Machine-learning estimates for real and hypothetical materials (not first-principles results):

Calculations on IrSi(011) [Pnma]/BN(0001) [P63/mmc] with ML-r2SCAN+rVV10 with HSE06 band edges (remark: this method failed a lab check) yield a barrier height ΦBn of 3.2 eV.